Neither calculated nor measured, every value below is a machine-learned model's estimate of what the named method would find. Some random noise has been added.

For reference, the surrogate HSE06 hybrid DFT pairing energy (neutral pair from neutral constituents, > 0 is attractive) for Se on Si's site next to interstitial H in diamond cubic Si (Fd-3m) is 1.2 eV.
The surrogate HSE06 hybrid DFT defect-pair binding energy for a defect pair in ML MoTe<sub>2</sub> with a single beryllium atom replacing Te next to a single scandium adatom (remark: all defects neutral) is about 1.5 eV.
This section concerns In (101)/B-terminated aluminium diboride-structured TaB<sub>2</sub> (0001) with fluorine at a coverage of 1.12 ML between film and substrate (remark: not checked against measurements), whose work of adhesion (energy per area to part the interface into relaxed surfaces, leaving the impurity where the energy is lower) in surrogate r2SCAN meta-GGA is 0.3 J/m^2.
In the case of selenium occupying one Si site in the interfacial region of HfO<sub>1.22</sub>N<sub>0.52</sub>/SiGe (100) (remark: an idealized interface; a learned potential made the glass), the segregation energy (best interface site versus semiconductor bulk, negative values favour pile-up) from surrogate r2SCAN meta-GGA is -1.5 eV.
Here the binding energy (positive if they attract) (between neutral defects) for the Re(Ge)-As(Ge) complex in diamond-cubic germanium is given by surrogate HSE06 hybrid DFT as 1.3 eV.
The entry for the Te_{Ge}-Br_{Ge} associate in germanium records the surrogate HSE06 hybrid DFT binding energy (positive if they attract) (between neutral defects) as 1.6 eV.
At the surrogate HSE06 hybrid DFT level, the pair binding energy (neutral pair from neutral constituents, positive = bound) for a Pd-for-W substitution next to a Cl interstitial defect in 2H-WSe₂ is 1.2 eV.
Question: For a single ruthenium interstitial located at the SiGe (100)/LaRh<sub>2</sub> boundary (remark: an idealized interface), what is the interface segregation energy in surrogate r2SCAN meta-GGA? Answer: -2.3 eV.
For BaGe<sub>6</sub> on Si (100) with a single selenium atom replacing Si at the interface (remark: an idealized interface), surrogate r2SCAN meta-GGA gives the segregation energy (final minus initial energy as the dopant leaves the semiconductor interior for the best interface site) as -3.33 eV.
Note that the surrogate HSE06 hybrid DFT pair binding energy (neutral charge states, negative if unbound) for an extra hydrogen atom on the monolayer next to one silicon atom in place of a host Mo atom in ML MoSe<sub>2</sub> is about 1.59 eV.
Q: What is the surrogate r2SCAN+rVV10 relaxed work of separation for the Cr (110)/Fe2P-structured Pd<sub>2</sub>Si (11-21) interface with carbon at 12.2 atoms per nm² (remark: this method has passed no lab check, and failed one on pairs that react)? A: 1.4 J/m^2.
With the surrogate HSE06 hybrid DFT functional, the binding energy E$_{b}$ for neutral pair from neutral constituents (positive means attraction) for Te$_{\mathrm{O}}$–N$_{\mathrm{O}}$ in anatase TiO$_{2}$ works out to about 0.88 eV.
Surrogate r2SCAN+rVV10 | a layer of Ni (001) on a substrate of B-type pentoxide-structured Nb<sub>2</sub>O<sub>5</sub> (110) with 13.6 atoms of fluorine per square nanometre sandwiched between them (remark: this method failed a lab check: a work of adhesion's change between two substrates) | relaxed separation work (lower of the values for leaving the impurity on the film or on the substrate) | about 0.7 J/m^2
Surrogate HSE06 hybrid DFT binding energy (positive if they attract) (between neutral defects) for the Sn-W pair (Sn$_\text{Ge}$–W$_\text{Ge}$) in zinc-blende Si$_{0.5}$Ge$_{0.5}$ (an ordered alloy): 0.5 eV.
The surrogate r2SCAN meta-GGA functional places the relaxed work of separation (cost per unit area of detaching the film, with the impurity on the more favourable face) for Ag (111) on B-terminated aluminium diboride-structured VB<sub>2</sub> (0001) with boron at 11.1 atoms per nm² where the two meet (remark: not checked against measurements) at about 1.40 J/m^2.
Surrogate r2SCAN+rVV10 puts the relaxed interfacial work of separation for an interface holding chromium at a dose of 9.9e14 cm^-2 between Ir (111) and wurtzite-structured ZnO (10-10) (remark: this method failed a lab check: a work of adhesion's change between two substrates) at 2.61 J/m^2.
The segregation energy (negative when the best interface site is more stable than a site inside the semiconductor) obtained with surrogate r2SCAN meta-GGA for boron substituting for Si at the Si (111) face beneath a layer of TiCr<sub>2</sub> (relaxed from COD 1525361) (remark: an idealized interface) is about -0.6 eV.
For a system consisting of a vacant Ti site complexed with a Cu-for-Ti substitution (Va<sub>Ti</sub>–Cu<sub>Ti</sub>) in rutile TiO<sub>2</sub> (P4<sub>2</sub>/mnm, No. 136), the surrogate HSE06 hybrid DFT binding energy E<sub>b</sub> (neutral pair from neutral constituents, positive if bound) is -0.1 eV.
